## AlC2Mn7 (P4/mmm, tetragonal)
ML-r2SCAN meta-GGA results
interband contribution to ε2 at 1.25 eV: 24

## BiEr5Gd5S8U (P4mm, tetragonal)
ML-r2SCAN meta-GGA results
interband contribution to ε2 at 1.25 eV: 15

## Ga4In7Ti (P-3m1, trigonal)
ML-r2SCAN meta-GGA results
interband contribution to ε2 at 1.25 eV: 61

## Mg5Be3Al3Co2Ag3 (R3m)
ML-r2SCAN meta-GGA results
interband contribution to ε2 at 1.25 eV: 32